V₆Ga₃NiGeRh (space group P3̄m1) by ML-r²SCAN => cohesive energy per atom 4.56 eV per atom